Estimated by a model fitted to DFT

[ML-HSE06] α-aluminium oxide [#167], fluorine on the oxygen site next to a copper interstitial: binding energy (positive if they attract) (F_O(+1) + Cu_i(+1) → F_O–Cu_i(+2)) = -0.23 eV
[ML-predicted HSE06] sphalerite-type cadmium(II) telluride, bromine on the tellurium site next to niobium on the cadmium site: binding energy (positive if they attract) (Br_Te(+1) + Nb_Cd(0) + e⁻ → Br_Te–Nb_Cd(0)) = 0.3 eV